TlCoHfSe3 in Cmcm; ML-r2SCAN shifted to the HSE06 gap; estimated excess of the optical onset over the energy gap 0.098 eV
La24ScIn7O48 (lanthanum scandium indium oxide) in Cm; ML-r2SCAN shifted to the HSE06 gap; estimated excess of the optical onset over the energy gap 0.277 eV
Cd5(PO4)3Cl in P63/m; ML-r2SCAN shifted to the HSE06 gap; estimated excess of the optical onset over the energy gap 1.131 eV
Ba3Sr2As5O20 in P-1; ML-r2SCAN shifted to the HSE06 gap; estimated excess of the optical onset over the energy gap 0.050 eV
BaSrS4 in P1; ML-r2SCAN+rVV10 shifted to the HSE06 gap; estimated excess of the optical onset over the energy gap 0.435 eV
NaAc3Mn2O9 (sodium actinium manganese oxide) in P-3m1; ML-r2SCAN+U shifted to the HSE06 gap; estimated excess of the optical onset over the energy gap 0.283 eV
Ba4La2Mg6O13 in Fmmm; ML-r2SCAN shifted to the HSE06 gap; estimated excess of the optical onset over the energy gap 0.572 eV
C4H3NaN2O2S in P2/c; ML-r2SCAN+rVV10 shifted to the HSE06 gap; estimated excess of the optical onset over the energy gap 0.071 eV
Ba5SeS4 in P2/m; ML-r2SCAN+rVV10 shifted to the HSE06 gap; estimated excess of the optical onset over the energy gap 0.208 eV
TlCd3In3Cu2Se9 in C2/c; ML-r2SCAN shifted to the HSE06 gap; estimated excess of the optical onset over the energy gap 0.143 eV
LiVO3 (lithium vanadium oxide) in P21; ML-r2SCAN shifted to the HSE06 gap; estimated excess of the optical onset over the energy gap 0.062 eV
RbCoAuS3 (rubidium cobalt gold sulfide) in P21/m; ML-r2SCAN shifted to the HSE06 gap; estimated excess of the optical onset over the energy gap 0.189 eV
NaSr2BiCl8 (sodium strontium bismuth chloride) in P2/m; ML-r2SCAN+rVV10 shifted to the HSE06 gap; estimated excess of the optical onset over the energy gap 0.175 eV
CdGaSbS in R3m; ML-r2SCAN+rVV10 shifted to the HSE06 gap; estimated excess of the optical onset over the energy gap 0.376 eV
PdF4 (palladium fluoride) in I41/a; ML-r2SCAN+U shifted to the HSE06 gap; estimated excess of the optical onset over the energy gap 0.139 eV
Na2Cd3F8 in Pmma; ML-r2SCAN shifted to the HSE06 gap; estimated excess of the optical onset over the energy gap 0.949 eV
NaGe2O2(AsO4) in C2/c; ML-r2SCAN shifted to the HSE06 gap; estimated excess of the optical onset over the energy gap 0.226 eV
MgSn3Te4 (magnesium tin telluride) in P-4m2; ML-r2SCAN+rVV10 shifted to the HSE06 gap; estimated excess of the optical onset over the energy gap 0.166 eV
Tl3Fe2MoH3Br18 in C2; ML-r2SCAN+U+rVV10 shifted to the HSE06 gap; estimated excess of the optical onset over the energy gap 0.108 eV
Cs3KTbAgGeBr10 in P-1; ML-r2SCAN+rVV10 shifted to the HSE06 gap (remark: 4f levels left out); estimated excess of the optical onset over the energy gap 0.141 eV
C12H16N6Au in Fddd; ML-r2SCAN+rVV10 shifted to the HSE06 gap; estimated excess of the optical onset over the energy gap 0.070 eV
Ho2O2Te in I4/mmm; ML-r2SCAN shifted to the HSE06 gap (remark: 4f levels left out); estimated excess of the optical onset over the energy gap 1.379 eV
Ag4CoPoO6 in C2; ML-r2SCAN+U shifted to the HSE06 gap; estimated excess of the optical onset over the energy gap 0.366 eV
Fr3RbPo2 in P3m1; ML-r2SCAN+rVV10 shifted to the HSE06 gap; estimated excess of the optical onset over the energy gap 0.374 eV